# Predictions of a model fitted to DFT for materials that may not exist

Calculations on a crystalline Ru3Al gate electrode on a-HfO2, with 7 interfacial O atoms per nm² with ML-r2SCAN (remark: a learned potential made the glass; this method failed a lab check) yield an EWF of 4.86 eV.
With ML-r2SCAN+rVV10, we obtain for amorphous Al0.39Y0.25Hf0.22Si0.14OxNy (N/(N+O) = 0.14) (remark: a learned potential made the glass) a Young's modulus of 131 GPa.